Approximate values from a learned model for real and hypothetical materials.

With ML-r2SCAN, we obtain for ZnSiS3O12 [R3c] a mh* along c of 9 m_e.